Surrogate-model predictions

## monoclinic HfO2, C–F complex (C_i–F_O)
ML-predicted HSE06 results
binding energy E_b for (F_O-C_i) (q = +1) from F_O (q = +1) + C_i (q = 0) (isolated defects minus complex): 0.22 eV

## monoclinic ZrO2, Sn–Sb complex (Sn_Zr–Sb_Zr)
ML-HSE06 results
binding energy E_b for (Sb_Zr-Sn_Zr) (q = -3) from Sb_Zr (q = -1) + Sn_Zr (q = -2) (isolated defects minus complex): -0.14 eV

## hexagonal GaN, O–Hf complex (O_N–Hf_Ga)
estimated HSE06 results
binding energy E_b for (Hf_Ga-O_N) (q = +2) from Hf_Ga (q = +1) + O_N (q = +1) (isolated defects minus complex): -0.52 eV

## w-AlN, N–C complex (N_i–C_Al)
ML-HSE06 results
binding energy E_b for (C_Al-N_i) (q = -2) from C_Al (q = -1) + N_i (q = -1) (isolated defects minus complex): 3.51 eV

## rock-salt MgO, Sc–P complex (Sc_Mg–P_O)
ML-predicted HSE06 results
binding energy E_b for (P_O-Sc_Mg) (q = 0) from P_O (q = -1) + Sc_Mg (q = +1) (isolated defects minus complex): 0.86 eV

## alpha-Al2O3 (R-3c, #167), Cr–vacancy complex (Cr_i–V_Al)
ML-HSE06 results
binding energy E_b for (V_Al-Cr_i) (q = +2) from V_Al (q = -1) + Cr_i (q = +3) (isolated defects minus complex): 4.28 eV

## c-BN, Na–Ca complex (Na_B–Ca_B)
ML-estimated HSE06 results
binding energy E_b for Fermi level at the valence band maximum (isolated defects minus complex): 2.18 eV

## diamond cubic Si (Fd-3m), interstitial C next to interstitial vanadium (V, which isn't a vacancy)
ML-HSE06 results
binding energy E_b for (C_i-vanadium_i) (q = 0) from C_i (q = 0) + vanadium_i (q = 0) (isolated defects minus complex): 2.29 eV

## wurtzite BeO (P63mc), Te on O's site next to a vacancy of O
ML-HSE06 results
binding energy E_b for (Te_O-V_O) (q = -4) from Te_O (q = 0) + V_O (q = -4) (isolated defects minus complex): 2.19 eV

## monoclinic ordered Hf0.5Zr0.5O2 (Pc, #7), O–Sb complex (O_i–Sb_Zr), ordered alloy
surrogate HSE06 results
binding energy E_b for Fermi level at the host's own trapped hole's level (isolated defects minus complex): -0.85 eV

## low quartz (SiO2), Li–Be complex (Li_Si–Be_Si)
surrogate HSE06 results
binding energy E_b for (Be_Si-Li_Si) (q = -2) from Be_Si (q = -1) + Li_Si (q = -1) (isolated defects minus complex): 1.27 eV

## bixbyite In2O3 (Ia-3), La on In's site next to W on In's site
ML-HSE06 results
binding energy E_b for Fermi level at the conduction band minimum (isolated defects minus complex): 0.19 eV

## cubic Y2O3 (Ia-3, #206), C–Sn complex (C_i–Sn_Y)
ML-predicted HSE06 results
binding energy E_b for (Sn_Y-C_i) (q = +5) from Sn_Y (q = +1) + C_i (q = +4) (isolated defects minus complex): -0.93 eV

## diamond (C), N–Sn complex (N_i–Sn_C)
estimated HSE06 results
binding energy E_b for Fermi level at the conduction band minimum (isolated defects minus complex): 0.69 eV

## bixbyite Sc2O3, P–I complex (P_O–I_O)
surrogate HSE06 results
binding energy E_b for Fermi level in the middle of the gap (isolated defects minus complex): 0.8 eV

## monoclinic InGaZnO4 (P2/m, #10), Hf–Ca complex (Hf_Zn–Ca_Ga), ordered alloy
ML-estimated HSE06 results
binding energy E_b for (Ca_Ga-Hf_Zn) (q = +1) from Ca_Ga (q = -1) + Hf_Zn (q = +2) (isolated defects minus complex): 0.79 eV

## 3C-SiC, Se–Pt complex (Se_Si–Pt_Si)
ML-HSE06 results
binding energy E_b for (Pt_Si-Se_Si) (q = +1) from Pt_Si (q = -1) + Se_Si (q = +2) (isolated defects minus complex): 0.99 eV

## zinc-blende GaAs (F-43m, #216), Ta–Mo complex (Ta_Ga–Mo_Ga)
ML-HSE06 results
binding energy E_b for (Mo_Ga-Ta_Ga) (q = +1) from Mo_Ga (q = 0) + Ta_Ga (q = +1) (isolated defects minus complex): 0.41 eV